Read every value below as a machine-learned estimate of what the stated method would give, not as a calculation or measurement. Some random noise has been added.

ML-HSE06 defect-pair binding energy for the 1NN complex of interstitial Na with the Cr interstitial in ZnTe (remark: all defects neutral): 0.8 eV.
The binding energy (energy released when two neutral defects form a neutral pair) for the 1NN complex of one Pt atom in an interstitial position with an interstitial Na atom in Al2O3 (C2/m), according to ML-HSE06, is about 1.4 eV.
Next is one C atom in an interstitial position and H substituting for O on neighbouring sites in SnO (P4/nmm), where ML-HSE06 puts the binding energy (separated minus paired, all defects neutral) at about 1.8 eV.
This section concerns the 1NN complex of the Ti-on-Mg substitution with Be on the Mg sublattice in rock-salt MgO, whose complex binding energy (sum of the two neutral formation energies minus that of the neutral pair) in ML-HSE06 is 1.2 eV.
Applied to In2O3 (Ia-3) with the As_O substitutional defect sitting right next to H at an interstitial site, ML-HSE06 gives the neutral-state binding energy as about 0.6 eV.
For the binding energy (drop in energy from two distant neutral defects to one neutral pair) of P at a site normally held by S and one Li atom in an interstitial position side by side in bulk 2H-MoS2, ML-HSE06 yields about 1.4 eV.
